Machine-learning estimates, not calculations

1. hexagonal YCu5(0001)/hexagonal AlB2(10-11) stack: ML-estimated r2SCAN+rVV10 W_sep 3 J/m2
2. I4/mmm Bi2O2Se(112) on I4/mmm KrF2(112): ML-estimated r2SCAN+rVV10 W_sep 1.56 J/m2
3. Nb(110)/CaO(001) (rock salt type): ML-estimated r2SCAN+rVV10 (remark: this method failed a lab check: a work of adhesion's change between two substrates) W_sep 1.13 J/m2
4. α-MoB(001)/monoclinic TaAs2(20-1) stack: ML-estimated r2SCAN+rVV10 W_sep 2.29 J/m2
5. orthorhombic SrRuO3(010)/cubic PtP2(100) stack: ML-estimated r2SCAN+rVV10 (remark: this method failed a lab check: work of separation) W_sep 2.35 J/m2
6. L12 VIr3(111)/cubic LaMg2(111) stack: ML-estimated r2SCAN+rVV10 W_sep 3.46 J/m2
7. TiSi2(001) [Fddd]/hexagonal Y5Ge3(10-10) stack: ML-estimated r2SCAN+rVV10 W_sep 2.61 J/m2
8. P-31m SrSb2O6(10-11) on Cmc21 Si2N2O(110): ML-estimated r2SCAN+rVV10 W_sep 1.8 J/m2
9. rock-salt ErAs(100)/cubic RuAl(110) stack: ML-estimated r2SCAN+rVV10 W_sep 2.42 J/m2
10. hexagonal Ti(10-10)/rhombohedral BaTiF6(01-12) stack: ML-estimated r2SCAN+rVV10 (remark: this method failed a lab check: work of separation) W_sep 1.55 J/m2
11. cubic RbCaF3(100)/TiO2(100) [P42/mnm] stack: ML-estimated r2SCAN+rVV10 W_sep 0.69 J/m2
12. P42/nmc ZrO2(001) on P-3m1 MgBe2N2(0001): ML-estimated r2SCAN+rVV10 W_sep 1.04 J/m2